Q: What does ML-r2SCAN+rVV10 give for rhombohedral Zn$_2$Be$_3$MgS$_6$ in R3m?
A: The formation enthalpy is -1.15 eV per atom.

Task: estimate the ML-DFT (r2SCAN) result for tetragonal Pt$_4$Pd$_9$AlHf$_2$Nd$_3$ in P4/mmm.
Answer: formation enthalpy -0.97 eV per atom

Q: What does ML-r2SCAN+rVV10 give for orthorhombic TiGeAs in Pnnm?
A: The formation enthalpy is -0.59 eV per atom.

Q: What does ML-DFT (r2SCAN) give for trigonal Rh$_2$Al$_2$ScCa$_3$Sr$_3$ in P3m1?
A: The formation enthalpy is -0.34 eV per atom.

Task: estimate the ML-DFT (r2SCAN) result for monoclinic Ru$_4$AuRh$_2$ in C2/m.
Answer: formation enthalpy 0.09 eV per atom

Q: What does ML-r2SCAN+U give for Mg13NbV6F40 in Pmmm?
A: The formation enthalpy is -3.52 eV per atom.

Q: What does ML-DFT (r2SCAN) give for Ca2Au2Te3 in P-1?
A: The formation enthalpy is -1.03 eV per atom.

Q: What does ML-DFT (r2SCAN) give for rhombohedral Mg$_2$BaLi$_2$Si$_2$ in R$\bar{3}$m?
A: The formation enthalpy is -0.38 eV per atom.